Estimated by a model fitted to DFT

{"formula": "perovskite GdGaO3 (100) covered by C15 NdPt2 (110)", "xc": "ML-predicted r²SCAN+rVV10", "remark": "this method failed a lab check: work of separation", "ideal work of separation [J/m^2]": 2.14}
{"formula": "orthorhombic Ti6Ge5 (110) covered by tetragonal NbAs (001)", "xc": "ML-predicted r²SCAN+rVV10", "ideal work of separation [J/m^2]": 3.68}
{"formula": "cubic Co2MnGa (100) covered by cubic LaTe (100)", "xc": "ML-predicted r²SCAN+rVV10", "ideal work of separation [J/m^2]": 2.09}
{"formula": "orthorhombic NiGe (001) covered by cubic Mo3Ga (100)", "xc": "ML-predicted r²SCAN+rVV10", "ideal work of separation [J/m^2]": 3.56}
{"formula": "tetragonal Ta2B (101) covered by hexagonal Ru (0001)", "xc": "ML-predicted r²SCAN+rVV10", "ideal work of separation [J/m^2]": 5.36}
{"formula": "cubic BeSe (111)A covered by fcc Pt (111)", "xc": "ML-predicted r²SCAN+rVV10", "remark": "this method failed a lab check: work of separation", "ideal work of separation [J/m^2]": 1.59}
{"formula": "Fd-3m LaRu2(100) on Fm-3m DyH2(110)", "xc": "ML-predicted r²SCAN+rVV10", "ideal work of separation [J/m^2]": 2.24}
{"formula": "L10 NbIr (101) covered by cubic V3Ge (110)", "xc": "ML-predicted r²SCAN+rVV10", "ideal work of separation [J/m^2]": 4.85}
{"formula": "TiN (001) bonded to Sr-terminated SrHfO3 (010) (orthorhombic perovskite structure)", "xc": "ML-predicted r²SCAN+rVV10", "remark": "this method failed a lab check: a work of adhesion's change between two substrates", "ideal work of separation [J/m^2]": 1.05}
{"formula": "orthorhombic CaCl2 (010) covered by monoclinic As2Se3 (010)", "xc": "ML-predicted r²SCAN+rVV10", "ideal work of separation [J/m^2]": 0.27}
{"formula": "RuAl(110) on NaTaO3(120) (orthorhombic perovskite structure)", "xc": "ML-predicted r²SCAN+rVV10", "remark": "this method failed a lab check: a work of adhesion's change between two substrates", "ideal work of separation [J/m^2]": 1.15}
{"formula": "α-CdP2 (100) covered by cubic LaN (100)", "xc": "ML-predicted r²SCAN+rVV10", "ideal work of separation [J/m^2]": 1}
{"formula": "rhombohedral Cs2O (0001) covered by cubic LaH2 (111)", "xc": "ML-predicted r²SCAN+rVV10", "remark": "this method failed a lab check: work of separation", "ideal work of separation [J/m^2]": 0.27}
{"formula": "P4/mmm BaNb7O9(001) on I-4 ZnAl2Te4(100)", "xc": "ML-predicted r²SCAN+rVV10", "remark": "this method failed a lab check: work of separation", "ideal work of separation [J/m^2]": 0.59}
{"formula": "tetragonal ZrO2 (001) covered by monoclinic Ni3Sn4 (100)", "xc": "ML-predicted r²SCAN+rVV10", "remark": "this method failed a lab check: work of separation", "ideal work of separation [J/m^2]": 1.1}
{"formula": "α-Cr2O3 (01-12) covered by hexagonal Mo2GaC (0001)", "xc": "ML-predicted r²SCAN+rVV10", "remark": "this method failed a lab check: work of separation", "ideal work of separation [J/m^2]": 2.94}
{"formula": "rhombohedral Bi2Te2S (0001) covered by SnSe (111) (Cmcm)", "xc": "ML-predicted r²SCAN+rVV10", "ideal work of separation [J/m^2]": 0.28}
{"formula": "cubic CuBr (111)A covered by cubic AlAs (111)A", "xc": "ML-predicted r²SCAN+rVV10", "ideal work of separation [J/m^2]": 1.21}
{"formula": "trigonal MgO2H2 (0001) covered by loellingite FeAs2 (010)", "xc": "ML-predicted r²SCAN+rVV10", "ideal work of separation [J/m^2]": 0.29}
{"formula": "P-3m1 Sc2C(0001) on Pm-3m FeCo(110)", "xc": "ML-predicted r²SCAN+rVV10", "ideal work of separation [J/m^2]": 3.62}
{"formula": "P42/mnm IrO2(100) on Fm-3m Au(111)", "xc": "ML-predicted r²SCAN+rVV10", "ideal work of separation [J/m^2]": 1.39}
{"formula": "body-centered tetragonal In (101) covered by cubic ZrRu (100)", "xc": "ML-predicted r²SCAN+rVV10", "ideal work of separation [J/m^2]": 3.56}
{"formula": "monoclinic Li3TaO4 (001) covered by hexagonal NiSb (10-11)", "xc": "ML-predicted r²SCAN+rVV10", "remark": "this method failed a lab check: work of separation", "ideal work of separation [J/m^2]": 1.07}
{"formula": "cubic GaSb (100) covered by orthorhombic YGe3 (010)", "xc": "ML-predicted r²SCAN+rVV10", "remark": "this method failed a lab check: work of separation", "ideal work of separation [J/m^2]": 1.94}